Approximate values from a learned model for known or invented materials.

crystal, symmetry, system, theory, remark, result
CuInTiS4, Imma, -, ML-r²SCAN, -, static εr 56
Zr0.6Nd0.4O1.8 on a Ge substrate, -, -, ML-r2SCAN with hybrid band edges, a learned potential made the glass; this method failed a lab check; 4f levels left out, ΔEc (Zr0.6Nd0.4O1.8 relative to Ge) 2.5 eV
Ta5Nb3Ru4, Pm, -, ML-r²SCAN, -, shear elastic modulus 97 GPa
"Hg0.3125Mg0.6875S0.5Te0.5/In0.5Al0.5As0.625Sb0.375, coherently strained to (001)-oriented In0.5Al0.5Sb", -, -, ML-HSE06 + spin-orbit coupling, this method failed a lab check, conduction-band offset (In0.5Al0.5As0.625Sb0.375 minus Hg0.3125Mg0.6875S0.5Te0.5) -0.1 eV
Bi2Mg4O9, P-3c1, C_Bi, ML-r2SCAN with HSE06 band edges, further charges may be stable, E(0/−1) - E_VBM 1.8 eV
Na3Tm2InSe6, C2/m, "Pd on Tm's site, in the growth that favours it most", ML-r2SCAN+rVV10 with HSE06 band edges, further charges may be stable, energy of defect formation with the Fermi level at the gap centre 0.7 eV
non-crystalline Sn0.39Al0.28Zn0.27Ga0.06O1.56, -, -, ML-r2SCAN+rVV10, a learned potential made the glass, density (d) 5.5 g cm⁻³
rhombohedral Ni3Se2(10-11) on orthorhombic SrCaSi(100), -, -, ML-r2SCAN+rVV10, this method failed a lab check, work of separation 1.4 J m-2